Neither calculated nor measured, every value below is a machine-learned model's estimate of what the named method would find. Some random noise has been added.

The short answer is that the ML-estimated hybrid DFT (HSE06) total association energy (energy released when the vacancy and all dopants come together, all species neutral) for a vacant site bordered by one Bi and three In in substitutional positions in diamond cubic silicon is 6.7 eV.
What does ML-estimated hybrid DFT (HSE06) give for the binding energy of the added interstitial of diamond-cubic Ge (Fd-3m) containing interstitial vanadium attached to a vacancy with four N on neighbouring lattice sites (remark: all defects neutral)? 2.41 eV.
If ML-estimated hybrid DFT (HSE06) is used for beryllium incorporated on the silicon sublattice neighboring the zirconium interstitial in zinc-blende SiGe (ordered mixed crystal), the resulting binding energy E_b (energy released on pairing) for neutral defects is 2.3 eV.
Entry for F on Ge's site next to Sn on Ge's site in zinc-blende SiGe (F-43m, an ordered alloy): ML-estimated hybrid DFT (HSE06) binding energy of the complex (isolated defects minus complex) for neutral defects = 1.1 eV.
In the ML-estimated hybrid DFT (HSE06) description of Sb substituting for Ge adjacent to Li substituting for Ge in zinc-blende Si0.5Ge0.5 (an ordered alloy), the E_b for neutral defects (energy cost of separating the pair) is 1.31 eV.
Going by ML-estimated hybrid DFT (HSE06), the pair binding energy (neutral pair from neutral constituents, energy released on pairing) for the complex formed by the Au interstitial and the Ru interstitial in Si should be 1.2 eV.
For a system consisting of the iron interstitial next to sulfur substituting for germanium (Fe<sub>i</sub>–S<sub>Ge</sub>) in zinc-blende Si<sub>0.5</sub>Ge<sub>0.5</sub> (#216, modeled as an ordered alloy), the ML-estimated hybrid DFT (HSE06) binding energy (positive if they attract) (between neutral defects) is about 1.4 eV.
ML-estimated hybrid DFT (HSE06) predicts the binding energy (positive if they attract) (between neutral defects) for La on Si's site next to interstitial Al in zinc-blende SiGe (F-43m, an ordered alloy) to be 2.7 eV.
Going by ML-estimated hybrid DFT (HSE06), the total binding energy (energy released on assembling the neutral cluster from isolated neutral defects) for a complex of one vacancy and one P and one Bi on adjoining lattice sites in α-Ge should be 2.9 eV.
We consider the defect in Si made by adding interstitial vanadium to a vacancy whose nearest neighbours include three P (remark: all defects neutral), for which the ML-estimated hybrid DFT (HSE06) binding energy of the added interstitial is 3.3 eV.
The binding energy (positive if they attract) (between neutral defects) obtained with ML-estimated hybrid DFT (HSE06) for S on Ge's site next to interstitial B in diamond-cubic Ge (Fd-3m) is 3.2 eV.
Evaluating the pair binding energy (positive = bound) for neutral pair from neutral constituents for a Li interstitial defect adjacent to substitutional Mg in diamond cubic Si with ML-estimated hybrid DFT (HSE06) gives 1.2 eV.
The ML-estimated hybrid DFT (HSE06) functional places the pair binding energy for neutral defects (> 0 is attractive) for the Niᵢ–Si_{Ge} complex in Ge at 0.3 eV.
The Eb (energy released on pairing) for neutral pair from neutral constituents for Se on Si's site next to Ta on Ge's site in zinc-blende SiGe (F-43m, an ordered alloy), according to ML-estimated hybrid DFT (HSE06), is 1.4 eV.
With exchange and correlation described by ML-estimated hybrid DFT (HSE06), the total vacancy-dopant binding energy for the vacancy-dopant cluster Zn2SeV in germanium (Ge) (remark: all defects neutral) is 4.3 eV.
Evaluating the complex binding energy (neutral defects, energy cost of separating the pair) for substitutional F neighboring substitutional In in α-Ge with ML-estimated hybrid DFT (HSE06) gives 1.4 eV.
The ML-estimated hybrid DFT (HSE06) value of the incremental binding energy (separate cluster and interstitial minus the combined complex, all neutral) for the dopant-decorated vacancy SbV in Si with an interstitial W atom attached is about 3.3 eV.
